Predictions of a model fitted to DFT for possibly hypothetical materials (not calculations)

monolayer antimonene on ZrN(100)
functional: ML-r²SCAN+rVV10 with HSE06 band edges
remark: this method failed a lab check
Φ_Bn: 0.52 eV

Li2ZnCd2Se4 (R-3m)
functional: ML-r²SCAN+rVV10
remark: without LO-TO splitting
top zone-centre optical mode: 341 cm^-1

a-Zn0.57Ta0.43O1.645
functional: ML-r2SCAN
remark: a learned potential made the glass
ε_s: 16.7

film of WSe2(0001) on PbS(110)
functional: ML-r²SCAN+rVV10 with HSE06 band edges
valence-band edge of the film above that of the substrate: -0.47 eV

amorphous Sb31Se46S23
functional: ML-r2SCAN
remark: a learned potential made the glass
ε_s: 22.0

film of KPrTe2(0001) on hexagonal BN(0001)
functional: ML-r²SCAN+rVV10
remark: this method failed a lab check
ideal work of separation (W_sep): 0.20 J/m2

BaCu2Y3 (Cmcm), point defect Va_Ba⁰, Ba-rich limit
functional: ML-r²SCAN+rVV10
defect formation enthalpy ΔH_f: 1.63 eV

Bi24V2O41 (P222), point defect Y_V
functional: an ML model of the study of a defect (r²SCAN, against HSE06's band edges)
remark: further charges may be stable
ΔH_f of the defect at E_F = E_VBM + E_g/2 in its most favorable growth limit: 1.52 eV

NdZrIr (Pnma)
functional: ML-r2SCAN
mean linear CTE at 300 K: 8.7 ppm/K

a-Ge26Se6Si23Te45
functional: ML-r²SCAN+rVV10
remark: a learned potential made the glass
density: 4.68 g/cm^3

SnTeSe4 (C2/m)
functional: ML-r²SCAN+rVV10
shear elastic modulus: 18.2 GPa

Hg2CoO3 (Pmmn)
functional: ML-HSE06
clamped-ion dielectric permittivity ε(∞): 5.74

H18C10BrN5O4 (I41/amd)
functional: ML-r²SCAN+rVV10
electron effective mass: 7.3 m_e

La2Ga4O9 (P-1)
functional: ML-HSE06
remark: without LO-TO splitting
top zone-centre optical mode: 808 cm^-1

film of MgGeO3(110) on RuAl2(111)
functional: ML-r²SCAN+rVV10
remark: this method failed a lab check
ideal work of separation (W_sep): 1.40 J/m2

NaBCl4(103) (P42/nmc)
functional: ML-r2SCAN
ionization energy: 7.75 eV

a-Si0.68B0.14Al0.12Ca0.06OxNy (N/(N+O) = 0.55)
functional: ML-r²SCAN+rVV10
remark: a learned potential made the glass
density: 2.72 g/cm^3

TbPtSi (Pnma)
functional: ML-r2SCAN
plasma frequency: 4.00 eV

a-B0.41Zr0.32Al0.27OxNy (N/(N+O) = 0.28)
functional: ML-r2SCAN
remark: a learned potential made the glass
ε_s: 12.3

Ni2Ta2O7 (C2/m)
functional: ML-r²SCAN+U
compression modulus: 131 GPa

PtTe–ZrNCl monolayer interface
functional: ML-r²SCAN+rVV10 with HSE06 band edges
remark: this method failed a lab check
Φ_Bn: 0.29 eV

film of MgCl2(0001) on MgO(100)
functional: ML-r²SCAN+rVV10
remark: this method failed a lab check
ideal work of separation (W_sep): 0.25 J/m2

Ba2SiSe4 (Ama2)
functional: ML-r²SCAN+rVV10
predicted E_gap: 2.84 eV

Al2Zn2NiWO8 (P-1), (110) surface
functional: ML-RPBE
ΔE_O (RPBE): -0.20 eV

YbIn7Al7SiAs16 (C2)
functional: ML-HSE06
E_form: -0.49 eV/atom

film of Sr3P2O8(0001) on CoAsS(010)
functional: ML-r²SCAN+rVV10 with HSE06 band edges
valence-band edge of the film above that of the substrate: 0.03 eV

ordered Ba0.5Sr0.5Li2Ta2O7 (Pmmn)
functional: ML-r2SCAN
effective mass of holes: 2.96 m_e

La2ZnPdO6 (P21/c)
functional: ML-r2SCAN
static k value: 23.1

AlAs/In0.75Al0.25As0.5P0.5 heterojunction on InP(001)
functional: ML-HSE06+SOC
remark: this method failed a lab check
conduction-band edge of the second layer above that of the first layer: -0.22 eV

YPd3 on AlGaAs2(001)
functional: ML-r²SCAN with HSE06 band edges
remark: this method failed a lab check
Φ_Bn: 0.88 eV

NbAu2 on AlGaAs2(001)
functional: ML-r²SCAN with HSE06 band edges
remark: this method failed a lab check
Φ_Bn: 0.98 eV

GaAs1−xSbx (x = 0.5)/In0.25Ga0.75As0.375Sb0.625 heterojunction on AlSb(001)
functional: ML-HSE06+SOC
remark: this method failed a lab check
valence-band edge of the first layer above that of the second layer: 0.03 eV